# Predictions of a model fitted to DFT for known or invented materials (not calculations)

According to ML-r²SCAN, Ni4SbZr (110) [No. 216] has a ΔE_ads(NH3) at the r²SCAN level of -1.2 eV.
According to ML-HSE06 + SOC, the In0.1875Al0.8125As0.5625P0.4375–Si0.03125Ge0.84375Sn0.125 heterointerface grown on GaAs(110) (remark: this method failed a lab check) has an Ec(Si0.03125Ge0.84375Sn0.125) - Ec(In0.1875Al0.8125As0.5625P0.4375) of -0.2 eV.
According to ML-r²SCAN+rVV10 with HSE06 band edges, a Pb (001) coating on Sr-terminated SrSnO3 (010) (orthorhombic perovskite structure) has a Schottky barrier height for electrons of 0.6 eV.
At the ML-G0W0 with spin-orbit coupling level, AgAs3CdLi2Rb4 [No. 166] shows an estimated bandgap of 1.7 eV.
According to ML-r²SCAN, ILuO4W [No. 2] (remark: without LO-TO splitting) has a top zone-centre optical mode of 975 cm⁻¹.
At the ML-LDA level, Mn2O6Sr [No. 21] (remark: without LO-TO splitting) shows a top zone-centre optical mode of 870 cm⁻¹.
According to ML-r²SCAN+rVV10 with HSE06 band edges, a V(Sb) center in Al4HgSb4Se [No. 160] (Δμ at the growth limit of lowest defect ΔHf) (remark: further charges may be stable) has a ΔHf (EF = E_VBM + Eg/2) of 2.5 eV.
According to ML-r²SCAN, amorphous Ga24.2La16.8O53.6N5.3 (remark: a learned potential made the glass) has an energy of formation (E_form) of -2.6 eV atom⁻¹.
At the ML-r²SCAN+rVV10 with HSE06 band edges level, a Td-MoTe2 contact to 1L-PtS2 (remark: this method failed a lab check) shows a Schottky barrier height for electrons of 0.7 eV.
At the ML-r²SCAN with hybrid band edges level, the P0.6Y0.4O1.5/SiGe insulator-semiconductor interface (remark: a learned potential made the glass; this method failed a lab check) shows an Ec(P0.6Y0.4O1.5) - Ec(SiGe) of 3.4 eV.
According to ML-r²SCAN+rVV10, La2Ca2Rh [C2/m] has a bulk modulus K of 24 GPa.
At the ML-r²SCAN level, a dilute Ca solute in W [Im-3m] shows a solution energy E_sol (elemental solute reference) of 3.9 eV.